A fitted model's guesses for materials that may not exist (not first-principles results):

Within ML-DFT (r2SCAN), Sc15Sb4Se8N3 [#38] is found to have a shear modulus of 53 GPa.
a Cr3Si/4H-SiC (0001) stack was studied in ML-DFT (r2SCAN), where its interface energy equals 2.7 J/m².
NbAg2N2 [#12] was studied in ML-DFT (r2SCAN), where its energy of formation equals -0.3 eV/atom.
amorphous aluminum lutetium calcium oxynitride (Lu/(Al+Lu+Ca) = 0.18, Ca/(Al+Lu+Ca) = 0.11, N/(N+O) = 0.61) was studied in ML-DFT (r2SCAN) (remark: a learned potential made the glass), where its static dielectric constant equals 12.